| Compound | Space group | System | Theory | Remark | Result |
|---|---|---|---|---|---|
| Mg(0001) in contact with RuB2(210) | - | - | ML-r²SCAN+rVV10 | this method failed a lab check | work of separation 2.54 J/m² |
| BaZnF4(010)/PtSe2(0001) interface | - | - | ML-r²SCAN+rVV10 | this method failed a lab check | work of separation 0.32 J/m² |
| Se4ReSi3 | I4/mcm | (102) surface | ML-r²SCAN | - | work function 4.90 eV |
| PbScCuSe3 | Cmcm | - | ML-r²SCAN+rVV10 | - | hole mass 0.75 m_e |